Estimated by a model fitted to DFT

Pm-3n Mo3Ge(100) on P4132 Mo3Al2C(100) was studied in estimated r2SCAN+rVV10, where its work of interfacial separation equals 4.8 J m-2.
Within estimated r2SCAN+rVV10, Hf (10-11) [P63/mmc] on Bi2GeTe4 (0001) [R-3m] (remark: this method failed a lab check: work of separation) is found to have a work of interfacial separation of 2.08 J m-2.
Ca (001) deposited on W2C (101) was studied in estimated r2SCAN+rVV10 (remark: this method has passed no lab check, and failed one on pairs that react), where its work of separation (WoS) equals 2.34 J m-2.
Within estimated r2SCAN+rVV10, ZrSi (010) [Cmcm] on SrH2 (001) [Pnma] (remark: this method failed a lab check: work of separation) is found to have a work of interfacial separation of 0.95 J m-2.
Pnma Pd3B(001) on C2/m Hf2Te(001) was studied in estimated r2SCAN+rVV10, where its work of interfacial separation equals 2.03 J m-2.
Al (001) deposited on V-ended V2AlC (0001) was studied in estimated r2SCAN+rVV10 (remark: this method has passed no lab check, and failed one on pairs that react), where its work of separation (WoS) equals 4.26 J m-2.
F-43m SiGe(110) on I41/amd BaCu2O2(100) was studied in estimated r2SCAN+rVV10, where its work of interfacial separation equals 0.89 J m-2.
Within estimated r2SCAN+rVV10, Fm-3m Tl2PtCl6(100) on Pn-3m SiC2N4(100) is found to have a work of interfacial separation of 0.83 J m-2.
P63/mmc PtSb(10-11) on Pm-3m TiRu(100) was studied in estimated r2SCAN+rVV10, where its work of interfacial separation equals 4.11 J m-2.
Within estimated r2SCAN+rVV10, Bi (0001) deposited on SnO2 (101) (remark: this method failed a lab check: a work of adhesion's change between two substrates) is found to have a work of separation (WoS) of 0.68 J m-2.
Within estimated r2SCAN+rVV10, Pd (111) [Fm-3m] on RhSi (100) [P213] is found to have a work of interfacial separation of 3.73 J m-2.
Within estimated r2SCAN+rVV10, SrPd2 (110) [Fd-3m] on NaRhO2 (0001) [R-3m] (remark: this method failed a lab check: work of separation) is found to have a work of interfacial separation of 1.2 J m-2.